1. Cu(110)–single-layer Bi2Se3 interface: ML-r²SCAN+rVV10 work of separation without relaxation 1.6 J/m2